None of the values below was calculated or measured; each is a machine-learned estimate of what the named method would yield. Some random noise has been added.

In the surrogate r2SCAN+rVV10 description of Ag(111) deposited over C at a coverage of 0.35 ML on La2SiO5(-101) (X1 oxyorthosilicate structure) (remark: this method failed a lab check: a work of adhesion's change between two substrates), the work of adhesion (energy per area to part the interface into relaxed surfaces, leaving the impurity where the energy is lower) is 0.33 J/m2.
According to surrogate HSE06, the defect-pair binding energy (all species neutral, positive for attraction) for the 1NN complex of an adsorbed Zr atom with the N adatom in monolayer MoSe2 equals about 2.2 eV.
Using surrogate r2SCAN+rVV10, we find that the work of separation for Nb(110) bonded to Si-ended La2SiO5(010) (X1 oxyorthosilicate structure) with 8.9 atoms of Al per square nanometre in between (remark: this method failed a lab check: a work of adhesion's change between two substrates) is 1.3 J/m².
What does surrogate r2SCAN give for the interface segregation energy of one Mn atom in an interstitial position located at the Ge(001)/CoSi boundary (remark: an idealized interface)? -2.7 eV.
System: an interstitial B atom with one P atom in place of a host Si atom as its nearest neighbour in SiGe, ordered as zinc blende (the real alloy is random); functional: surrogate HSE06; binding energy (drop in energy from two distant neutral defects to one neutral pair): 1.5 eV.
Next is an interface between RhGe and SiGe(110) containing one Ga atom in place of a host Si atom (remark: an idealized interface), where surrogate r2SCAN puts the segregation energy per dopant atom at -0.6 eV.
The work of separation (relaxed, with the impurity staying on whichever surface gives the lower energy) for Sr(001) in contact with Ti-ended Ti5Si3(0001) (Mn5Si3 structure) across an interface containing F at an areal density of 7.7 nm^-2 (remark: this method has passed no lab check, and failed one on pairs that react), according to surrogate r2SCAN+rVV10, is 1.55 J/m2.
The surrogate r2SCAN data give the segregation energy per dopant atom for one Sn atom in place of a host Si atom placed at the TaGe2 (CrSi2 type)-on-Si(110) interface (remark: an idealized interface) as -0.2 eV.
Q: What is the surrogate HSE06 neutral-pair binding energy for tetragonal SrTiO3 containing the As-on-Sr substitution and C on the Ti sublattice as nearest neighbours? A: about 1.67 eV.
For substitutional S on the Si site at the plane of contact between Ga and Si(110) (remark: an idealized interface), the surrogate r2SCAN dopant segregation energy (best interface site relative to the semiconductor interior, negative if the interface is preferred) is about -2.1 eV.
Method: surrogate HSE06; property: pair binding energy (neutral charge states, negative if unbound); structure: one Pd atom in place of a host N atom next to Cl substituting for O in Si2N2O; value: 3.60 eV.
Density functional theory with surrogate HSE06 puts the pairwise binding energy for substitutional Al on the Te site and a vacant Te site in adjacent positions in the monolayer MoTe2 lattice (remark: all defects neutral) at about 0.47 eV.
